# Surrogate-model predictions (not calculations)

With ML-r2SCAN+rVV10, we obtain for La$_4$Zn$_2$Hf intermetallic (space group I$\bar{4}$2d, #122) a shear modulus of 16.3 GPa.